Estimates from a network trained on simulations for materials that may not exist.

ML-DFT (r2SCAN) gives a (001) slab of BaSc$_{2}$Ta$_{2}$N$_{6}$ in I4/mmm an ionization potential of 1.67 eV.
ML-DFT (r2SCAN) predicts that the (010) surface of La21Al7CoBi7O33 in Pnnm has an ionization potential of 2.79 eV.
ML-DFT (r2SCAN) predicts that the (10-1) surface of Cs3K3Sb7F27 in P21 has an ionization potential of 6.70 eV.
ML-r2SCAN+rVV10 predicts that a (0001) slab of Sr$_{2}$Se$_{3}$ in P$\bar{3}$1m has an ionization potential of 6.09 eV.
ML-r2SCAN+rVV10 gives a (20$\bar{1}$) slab of Ge$_{3}$Si$_{2}$P in C2/m an ionization potential of 5.03 eV.
ML-DFT (r2SCAN) gives the (110) surface of TlNiPaS3 in Cmcm an ionization potential of 4.23 eV.
ML-r2SCAN+rVV10 gives the (0001) surface of BeGa2S4 in P-3m1 an ionization potential of 5.27 eV.
ML-DFT (r2SCAN) predicts that the (10-1) surface of Bi4MgI8 in P-1 has an ionization potential of 5.65 eV.
ML-DFT (r2SCAN) predicts that a (010) slab of InSiO$_{3}$Cl in C2/m has an ionization potential of 7.89 eV.
ML-DFT (r2SCAN) gives a (100) slab of LiCuAl$_{2}$Te$_{4}$ in I$\bar{4}$ an ionization potential of 5.15 eV.
ML-DFT (r2SCAN) predicts that a (010) slab of KMg$_{2}$AsSe$_{3}$ in P$\bar{1}$ has an ionization potential of 4.56 eV.
ML-r2SCAN+rVV10 predicts that the (011) surface of HfSi2N4 in P21/c has an ionization potential of 5.54 eV.